Formula & Space group & Theory & Predicted energy gap [eV] \\
\hline
monoclinic Zr$_{3}$Si$_{3}$BN$_{9}$ & #3 & ML-HSE06 & 2.85 \\